ML-HSE06 gives InCd₂RbTe₄ in I222 a predicted band gap of 1.84 eV.